Machine-learning estimates.

formula  space group  system  theory  remark  result
La2CdPdO6  P21/c  -  ML-G0W0 with spin-orbit coupling  -  predicted energy band gap 2.8 eV
SrS (100) (Fm-3m)/WO3 (001) (P4/nmm) interface  -  -  ML-r2SCAN+rVV10 with HSE06 band edges  -  valence band offset E_v(SrS) − E_v(WO3) 1.9 eV
Li2Ca2MgSn2Te6  R-3m  point defect Zn_{i}  an ML model of the study of a defect (r2SCAN+rVV10, against HSE06's band edges)  further charges may be stable  defect formation energy at mid-gap under the most favorable growth conditions 2.0 eV
ordered Hf0.75Zr0.25C (20-21)  P6_3/mmc  -  ML-r2SCAN  -  electron work function 3.6 eV
Al2SiS6O  C2/m  point defect V_{S}  ML-DD-RSH-CAM  further charges may be stable  acceptor ionization energy (−/0) 3.1 eV
KBePO4  Pna2_1  -  ML-r2SCAN  without LO-TO splitting  highest optical phonon frequency at Γ 1209 cm⁻¹
In0.3125Ga0.6875As0.75Sb0.25/In0.5625Al0.375Ga0.0625P heterojunction on a (001) In0.375Al0.625As substrate  -  -  ML-HSE06+SOC  this method failed a lab check  conduction band offset E_c(In0.5625Al0.375Ga0.0625P) − E_c(In0.3125Ga0.6875As0.75Sb0.25) 0.6 eV
Rb3YSc7S12  R3m  -  ML-r2SCAN+rVV10  -  ΔE_f -2.1 eV/atom
amorphous Al46Si42Sc8Mg4 oxide  -  -  ML-r2SCAN  a learned potential made the glass  ΔE_f -3.1 eV/atom
Zn2SnO4  P4_122  point defect Al_{Zn}  ML-r2SCAN with HSE06 band edges  further charges may be stable  (0/+) CTL above the VBM 3.2 eV
Ca2RuO4  P4122  -  ML-r2SCAN  -  electron effective mass 14 mₑ
Al  -  isolated Ru solute atom  ML-r2SCAN  -  enthalpy of solution from the pure element -1.8 eV
amorphous Si78Y13Ba9 oxynitride with 13% N  -  -  ML-r2SCAN+rVV10  a learned potential made the glass  energy of formation -2.8 eV/atom
crystalline Ag3Ni gate electrode on a-SiO2  -  -  ML-r2SCAN  a learned potential made the glass  unrelaxed work of separation 0.3 J/m2
melt-quenched amorphous Si50As31Se19  -  -  ML-r2SCAN+rVV10  a learned potential made the glass  energy of formation 0.0 eV/atom
GeS monolayer contacted by ZrC (100)  -  -  ML-r2SCAN+rVV10 with HSE06 band edges  this method failed a lab check  n-type SBH 1.2 eV
Y2RhGa  Fm-3m  -  ML-r2SCAN  -  predicted energy band gap 0.0 eV
melt-quenched amorphous SnO2-B2O3-ZrO2-ZnO (molar ratio 74.2:7.5:14:4.3)  -  -  ML-r2SCAN+rVV10  a learned potential made the glass  energy of formation -2.1 eV/atom
C23H45N3O3 (1-11)  P1  from the bulk band edges  ML-HSE06  -  VBM depth below vacuum 6.0 eV
BeSi3 on amorphous HfO2 with 4.5 O/nm² between them  -  -  ML-r2SCAN  a learned potential made the glass; this method failed a lab check  eWF 3.7 eV
largely disordered Ag3Ti gate electrode on a-HfSiO4  -  -  ML-r2SCAN  a learned potential made the glass; this method failed a lab check  eWF 4.1 eV
CdxMg1−xS (x = 0.1875)/InxGa1−xAs (x = 0.3125) heterojunction on a (001) InP substrate  -  -  ML-HSE06+SOC  this method failed a lab check  conduction band offset E_c(In0.3125Ga0.6875As) − E_c(Cd0.1875Mg0.8125S) -0.9 eV
RbCuThTe3  Cmcm  -  ML-r2SCAN  -  ion-clamped dielectric constant 6.9
Si (001) contacted by Ni2B, with Sn segregated at the interface  -  -  ML-r2SCAN  -  interfacial energy σ 0.7 J/m2
Bi3Ir on amorphous HfO2  -  -  ML-r2SCAN  a learned potential made the glass  unrelaxed work of separation 0.2 J/m2
Rb4Ca3H10  Cmce  point defect Dy_{Ca}  ML-HSE06  further charges may be stable; 4f levels left out  acceptor ionization energy (−/0) 4.4 eV
amorphous SiO2–HfO2 dielectric stack incorporating a layer of Nb–Sn–O with cation fractions of 75% Nb and 25% Sn  -  -  ML-r2SCAN  a learned potential made the glass; this method failed a lab check; the HfO2 is largely crystalline  gate threshold voltage shift -0.22 V
RaTe4Pb3  Pnma  -  ML-HSE06  -  predicted energy band gap 1.4 eV
NaFeO2  P6_3/mmc  Na vacancy diffusion, ion charge: 1, path: the easiest  ML-r2SCAN on a learned potential's paths  -  migration energy ΔE_m 0.5 eV
melt-quenched amorphous La2O3-Al2O3 (43 mol% Al2O3, balance La2O3)  -  -  ML-r2SCAN  a learned potential made the glass  ΔE_f -3.4 eV/atom
AgMg3InO5  P1  Mg on In's site  ML-r2SCAN with HSE06 band edges  further charges may be stable  acceptor ionization energy (−/0) 0.8 eV
Pd3B on H-terminated diamond(111)  -  -  ML-r2SCAN with HSE06 band edges  this method failed a lab check  n-type SBH 4.7 eV